Surrogate-model predictions

[estimated r2SCAN+rVV10] Gd3BiO3 (001)/GeAsSe (001) interface: work of separation W_sep = 0.6 J m-2
[estimated r2SCAN+rVV10] P-6m2 WN(0001) on F-43m InP(111)A (remark: this method failed a lab check: work of separation): work of separation W_sep = 3.8 J m-2
[estimated r2SCAN+rVV10] Mg (10-10)/ZrRu (100) interface: work of separation W_sep = 3.5 J m-2
[estimated r2SCAN+rVV10] CuCrO2 (1-102)/cubic CdS (100) interface: work of separation W_sep = 0.8 J m-2
[estimated r2SCAN+rVV10] TiSi2 (111) [Fddd]/MgPd (110) interface: work of separation W_sep = 2.4 J m-2
[estimated r2SCAN+rVV10] V2AlC (0001)/ThSe (100) interface: work of separation W_sep = 2.5 J m-2
[estimated r2SCAN+rVV10] hexagonal C (0001)/AuI (001) interface (remark: this method failed a lab check: work of separation): work of separation W_sep = 0.3 J m-2
[estimated r2SCAN+rVV10] Pm-3m ZrRu(100) on Fm-3m Mg2Si(111) (remark: this method failed a lab check: work of separation): work of separation W_sep = 3.4 J m-2
[estimated r2SCAN+rVV10] Pd (110)/ilmenite-type CaSnO3 (10-14) interface (remark: this method failed a lab check: work of separation): work of separation W_sep = 1.5 J m-2
[estimated r2SCAN+rVV10] Ta2N (10-10)/ScTaO4 (010) interface (remark: this method failed a lab check: work of separation): work of separation W_sep = 2.4 J m-2
[estimated r2SCAN+rVV10] TiSi (001)/CoPt (001) interface: work of separation W_sep = 4.1 J m-2
[estimated r2SCAN+rVV10] SrHg (100)/ThSe (100) interface: work of separation W_sep = 0.9 J m-2
[estimated r2SCAN+rVV10] ZrMo2 (100)/cubic CdSe (100) interface (remark: this method failed a lab check: work of separation): work of separation W_sep = 2.5 J m-2
[estimated r2SCAN+rVV10] P-3m1 Hf2N2S(0001) on F-43m BP(110): work of separation W_sep = 1.6 J m-2
[estimated r2SCAN+rVV10] YMg (100)/Cr5B3 (001) interface: work of separation W_sep = 3.9 J m-2
[estimated r2SCAN+rVV10] TmTl (111)/BeO (10-10) interface (remark: this method failed a lab check: work of separation): work of separation W_sep = 1.5 J m-2
[estimated r2SCAN+rVV10] Co2FeAl (111)/Co2FeGa (111) interface: work of separation W_sep = 6.4 J m-2
[estimated r2SCAN+rVV10] Cu (110)/CdZnTe2 (001) [zincblende (100)] interface (remark: this method failed a lab check: work of separation): work of separation W_sep = 1.3 J m-2
[estimated r2SCAN+rVV10] HfMo2 (110)/Dy2O3 (110) interface (remark: this method failed a lab check: work of separation): work of separation W_sep = 2.5 J m-2
[estimated r2SCAN+rVV10] ZrAl3 (101)/TlBr (110) interface (remark: this method failed a lab check: work of separation): work of separation W_sep = 0.9 J m-2
[estimated r2SCAN+rVV10] Cu (111) in contact with RhSi (110) (remark: this method has passed no lab check, and failed one on pairs that react): work of separation W_sep = 3.1 J m-2
[estimated r2SCAN+rVV10] P63/mmc Cr2AlC(0001) on P6/mmm YCo5(0001): work of separation W_sep = 5.3 J m-2
[estimated r2SCAN+rVV10] TaN (10-11) [P-62m]/TiGa3 (112) interface: work of separation W_sep = 2.9 J m-2
[estimated r2SCAN+rVV10] CuAu3 (100)/Sm2O2S (0001) interface (remark: this method failed a lab check: work of separation): work of separation W_sep = 1.1 J m-2